Estimates for ideal, clean interfaces

formula & theory & remark & result \\
\hline
rhombohedral SbI3 (0001)/tetragonal SrTiN2 (001) & ML-predicted r²SCAN+rVV10 & - & work of separation (WoS) 0.53 J m⁻² \\
trigonal Sc2C (10-10)/body-centered cubic Li (110) & ML-predicted r²SCAN+rVV10 & - & work of separation (WoS) 1.45 J m⁻² \\
rhombohedral Ga2O3 (10-11)/cubic LaP (100) & ML-predicted r²SCAN+rVV10 & - & work of separation (WoS) 1.4 J m⁻² \\
cubic C (111)/cubic CsF (110) & ML-predicted r²SCAN+rVV10 & - & work of separation (WoS) 0.31 J m⁻² \\
B2 TbZn (100)/monoclinic BiVO4 (010) & ML-predicted r²SCAN+rVV10 & this method failed a lab check: work of separation & work of separation (WoS) 3.6 J m⁻² \\
Pm-3m CsHgF3(100) on P63mc BeO(11-20) & ML-predicted r²SCAN+rVV10 & - & work of separation (WoS) 1.49 J m⁻² \\
orthorhombic Nb5B6 (010)/tetragonal NbP (101) & ML-predicted r²SCAN+rVV10 & - & work of separation (WoS) 4.29 J m⁻² \\
AgMg (110)/Y-terminated aluminium diboride-type YB2 (0001) & ML-predicted r²SCAN+rVV10 & this method has passed no lab check, and failed one on pairs that react & interfacial cleavage energy 1.91 J m⁻² \\
P63/mmc Ti2GaN(0001) on P63/mmc Co(10-10) & ML-predicted r²SCAN+rVV10 & - & work of separation (WoS) 5.39 J m⁻² \\
Rh (111)/C40-type NbSi2 (11−21) & ML-predicted r²SCAN+rVV10 & this method has passed no lab check, and failed one on pairs that react & interfacial cleavage energy 5.21 J m⁻² \\
trigonal Pr2O2S (0001)/rhombohedral RbDyO2 (10-14) & ML-predicted r²SCAN+rVV10 & - & work of separation (WoS) 1.01 J m⁻² \\
Cu3Au-type HfIr3 (111)/hexagonal SrAg5 (0001) & ML-predicted r²SCAN+rVV10 & - & work of separation (WoS) 3.04 J m⁻² \\
hexagonal Co (0001)/trigonal Co2AlSi2 (0001) & ML-predicted r²SCAN+rVV10 & - & work of separation (WoS) 3.73 J m⁻² \\
NaCl-type TbN (100)/cubic GaP (100) & ML-predicted r²SCAN+rVV10 & - & work of separation (WoS) 1.35 J m⁻² \\
hexagonal WN (10-10)/trigonal Nd2O2Se (01-11) & ML-predicted r²SCAN+rVV10 & this method failed a lab check: work of separation & work of separation (WoS) 0.84 J m⁻² \\
I4/mmm WSi2(001) on Pm-3m TbZn(100) & ML-predicted r²SCAN+rVV10 & - & work of separation (WoS) 3.47 J m⁻² \\